At the ML-r2SCAN+rVV10 level, the P6$_3$/mmc Zr (10-10)/P6$_3$/mmc AuSn (10-10) interface, fit 2 (remark: this method failed a lab check) shows a work of separation of 3.09 J/m².
According to ML-r2SCAN meta-GGA, monoclinic Hf$_4$C$_3$ (C2/c, No. 15) has a predicted band gap of 0.00 eV.
At the ML-HSEsol level, rhombohedral Tl$_{27}$AgAs$_{27}$I (R3, No. 146) shows a predicted band gap of 0.00 eV.
According to ML-r2SCAN+rVV10, Pnma BaCu2Se2(001) on Pnma CaZrO3(010), fit 2 (remark: this method failed a lab check) has a work of separation of 1.19 J/m².
At the ML-r2SCAN with HSE06's shift level, a-Al$_{16}$Hf$_{11.2}$Zr$_{10.1}$O$_{55.2}$N$_{7.5}$ (remark: a learned potential made the glass; this method failed a lab check) shows a predicted Tauc gap of 4.32 eV.
According to ML-r2SCAN meta-GGA, the (114) surface of TiBi2 (I41/amd) has a surface energy of 0.57 J/m².
At the ML-r2SCAN+rVV10 level, the Fm-3m YH$_2$ (110)/I-42d ZnSnAs$_2$ (101) interface (remark: this method failed a lab check) shows a work of separation of 1.56 J/m².
At the ML-r2SCAN with HSE06 band edges level, the point defect Ag$_{\mathrm{Ge}}$ in monoclinic Ag$_2$GeS$_3$ (Cc, No. 9) (in the growth that favours it most) (remark: further charges may be stable) shows a formation energy with Fermi level in mid gap of 1.53 eV.
At the ML-r2SCAN meta-GGA level, WMgNi amorphous alloy (atomic ratio W:Mg:Ni = 65:18:17) (remark: a learned potential made the glass; the modulus is about 15% above a fully relaxed glass's) shows a Young's modulus of 153 GPa.
At the ML-r2SCAN and r2SCAN+rVV10 level, Sr2PbSeS3 (Ama2) shows a static dielectric constant of 14.1.
According to ML-optB88-vdW, orthorhombic In$_{14}$Ta$_4$As$_7$Se$_{37}$ (Cmmm, No. 65) has a formation energy of -0.42 eV per atom.
At the ML-r2SCAN+rVV10 level, Mg(0001) on La-ended La2SiO5(010) (X1 oxyorthosilicate structure) (remark: this method failed a lab check) shows a work of separation of 0.76 J/m².
According to ML-r2SCAN+rVV10, the Fm-3m TaC (100)/Cmcm ZrSi (010) interface (remark: this method failed a lab check) has a work of separation of 2.00 J/m².
According to ML-HSE06 with spin–orbit coupling, the Ge/GaAs$_{0.5625}$P$_{0.4375}$ interface on a (110) GaAs substrate (remark: this method failed a lab check) has a hole barrier from the first layer into the second of 0.72 eV.
At the ML-r2SCAN+rVV10 level, the Pnnm RuSb$_2$ (010)/I4/mmm SrO$_2$ (001) interface (remark: this method failed a lab check) shows a work of separation of 0.45 J/m².
According to an ML model of the study of a defect (r2SCAN+rVV10, against HSE06's band edges), interstitial H in KMnS2 (P-1) (remark: further charges may be stable) has a defect's formation energy in mid-gap, under the growth that favours it of 1.22 eV.